Properties predicted by machine learning for real and hypothetical materials:

[ML-r²SCAN+rVV10] Ag(111)/Al-terminated LiAlO2(101) interface (remark: this method failed a lab check): work of separation = 0.94 J/m²
[ML-r²SCAN+rVV10] Ca(111)/BaO(110) interface (remark: this method failed a lab check): work of separation = 1.24 J/m²
[ML-r²SCAN+rVV10] Al(111)/CaZrO3(001) interface (remark: this method failed a lab check): work of separation = 1.26 J/m²
[ML-r²SCAN+rVV10] Al(001) on PbF2(111) (fluorite structure) (remark: this method failed a lab check): work of separation = 0.71 J/m²
[ML-r²SCAN+rVV10] Rh(001)/Mo-terminated Mo3Si(001) interface (remark: this method failed a lab check): work of separation = 5.07 J/m²
[ML-r²SCAN+rVV10] Zr(0001)/Ta2Si(101) interface (remark: this method failed a lab check): work of separation = 4.22 J/m²
[ML-r²SCAN+rVV10] Pb(001)/LaScO3(010) interface (remark: this method failed a lab check): work of separation = 0.94 J/m²
[ML-r²SCAN+rVV10] Mo(110)/WB(112) interface (remark: this method failed a lab check): work of separation = 5.06 J/m²
[ML-r²SCAN+rVV10] TiN(001)/C-terminated Ti3AlC(111) interface (remark: this method failed a lab check): work of separation = 2.69 J/m²
[ML-r²SCAN+rVV10] Al3Sc(111) on Mo2B(101) (CuAl2 structure) (remark: this method failed a lab check): work of separation = 3.84 J/m²
[ML-r²SCAN+rVV10] W(110)/rutile-type GeO2(100) interface (remark: this method failed a lab check): work of separation = 2.90 J/m²
[ML-r²SCAN+rVV10] Mo(110)/RuO2(101) interface (remark: this method failed a lab check): work of separation = 4.37 J/m²